Compound, Symmetry, System, Theory, Energy of formation [eV]
tetragonal Cs2MgZrO4, I-4, "neutral Mg vacancy (V_Mg), Mg-rich limit", ML-DFT-r2SCAN, 9.27
orthorhombic Ti4Ga2N, Pbam, "neutral N vacancy (V_N), N-rich limit", ML-DFT-r2SCAN, 4.65
ZrGa3Te3, P1, "neutral Te vacancy, Te-rich", ML-r2SCAN+rVV10, 2.40
Na2TiMoO6, P-31c, "neutral Mo vacancy, Mo-rich", ML-DFT-r2SCAN, 13.42
rhombohedral Sc4Pt3Cu, R-3m, "neutral Sc vacancy (V_Sc), Sc-rich limit", ML-DFT-r2SCAN, 2.24
tetragonal Sc3Ir2, I4/mmm, "neutral Sc vacancy (V_Sc), Sc-rich limit", ML-DFT-r2SCAN, 2.31
cubic YbMg, Pm-3m, "neutral Mg vacancy (V_Mg), Mg-rich limit", ML-DFT-r2SCAN, 1.17
tetragonal LaYCu2O2I2, P4mm, "neutral O vacancy (V_O), O-rich limit", ML-DFT-r2SCAN, 6.46
tetragonal Y2GaSi2, P4/mbm, "neutral Si vacancy (V_Si), Si-rich limit", ML-DFT-r2SCAN, 1.25
trigonal cadmium metaphosphate, P-31m, "neutral O vacancy (V_O), O-rich limit", ML-DFT-HSE06, 4.89
trigonal Rb3MgCd2F9, P-3m1, "neutral Mg vacancy (V_Mg), Mg-rich limit", ML-DFT-r2SCAN, 12.78
tetragonal La3Sc3SeS2, I4/mmm, "neutral Se vacancy (V_Se), Se-rich limit", ML-DFT-r2SCAN, 4.62